Estimated by a model fitted to DFT

silicon, Cu_i defect immediately neighbouring the Pt_Si substitutional defect by ML-estimated HSE06 => binding energy, neutral complex from neutral partners 1.04 eV
2H-MoS2 (P63/mmc), B_Mo substitution next to the S vacancy by surrogate HSE06 => binding energy of the pair in charge state -1 1.03 eV
wurtzite GaN, Cl replacing a N atom paired with a Mn interstitial by ML-HSE06 (remark: shallow levels aren't counted) => transition level above valence band (+2/+1) 2.75 eV
wurtzite AlN, vacancy on the N sublattice and the Ba-on-Al substitution on neighbouring sites by ML-estimated HSE06 => complex binding energy for total charge +1 3.14 eV
HfZrO4 (Pc), Ta-on-Hf substitution with a single Ta atom replacing Hf as its nearest neighbour, an ordered alloy by ML-HSE06 (remark: shallow levels aren't counted) => transition level below conduction band (-2/-3) 0.49 eV
zircon, ZrSiO4, nearest-neighbor pair of antimony on the silicon site and cadmium at a zirconium site by ML-HSE06 (remark: shallow levels aren't counted) => -1/-3 level relative to the VBM 5.32 eV
Y2O3, interstitially diffusing N [-1], bixbyite by estimated r2SCAN => migration energy 1.45 eV
alpha-SnO (P4/nmm), nearest-neighbor pair of Te in place of one O atom and a Na_Sn substitution by surrogate HSE06 => association energy for Na_Sn(-1) + Te_O(0) + 2 h⁺ → Na_Sn–Te_O(+1) 0.9 eV
α-Al2O3, H_i-Li_i pair by ML-HSE06 => fixed-charge binding energy for H_i(-1) + Li_i(+1) → H_i–Li_i(0) 1.07 eV
ZrO2 (P21/c), Te migration by the interstitial mechanism, monoclinic, charge -2 by surrogate r2SCAN => migration barrier 1.96 eV
monoclinic HfO2, complex of a Nb atom occupying a Hf site and a Cu atom at an interstitial site by ML-HSE06 => binding energy (positive if they attract) (between neutral defects) 1.23 eV
orthorhombic Si2N2O, carbon atom at an interstitial site beside a titanium atom occupying a silicon site by ML-predicted HSE06 => binding energy for all-neutral constituents 0.76 eV